{"formula": "Cs2F10OSb2", "sg": "P2_1/c", "xc": "ML-r2SCAN shifted to the HSE06 gap", "reciprocal dispersive power": 77}
{"formula": "BiO5SrV", "sg": "P2_1/c", "case": "at 300 kelvin", "xc": "ML-r2SCAN meta-GGA", "90% thermal conductivity accumulation frequency [cm-1]": 169}
{"formula": "Dy3I2N2NdTe2", "sg": "P4/nbm", "xc": "ML-r2SCAN with spin–orbit coupling", "remark": "4f levels left out", "r2SCAN E_g w/ SOC [eV]": 0.98}
{"formula": "BaFPRh", "sg": "P4/nmm", "xc": "ML-r2SCAN meta-GGA", "interband contribution to ε_2 at 3 eV": 6.42}
{"formula": "AcK2LaO4", "sg": "P2/m", "xc": "ML-r2SCAN meta-GGA", "r2SCAN band gap without spin-orbit coupling [eV]": 3.75}
{"formula": "Ru5Si", "sg": "P-62m", "xc": "ML-r2SCAN meta-GGA", "transverse contraction ratio": 0.296}
{"formula": "BaCr2Se4", "sg": "R-3m", "xc": "ML-r2SCAN meta-GGA", "largest atomic magnetic moment [μB]": 3.05}
{"formula": "RbSbSeTe", "sg": "R3m", "xc": "ML-r2SCAN+rVV10 and r2SCAN", "highest longitudinal piezoelectric coefficient g [mV m/N]": 56}